Estimates for ideal, clean interfaces

When TiIr3 (110) on a LaRh2 (110) substrate is calculated with ML-r²SCAN+rVV10, the ideal work of separation is 4.87 J/m^2.